Machine-learning estimates, not calculations

Within ML-HSE06, a defect pair of hafnium-site phosphorus and hafnium-site calcium in monoclinic hafnium(IV) oxide (space group P21/c, #14) is found to have an Eb (EF at the CBM, positive = bound) of -0.79 eV.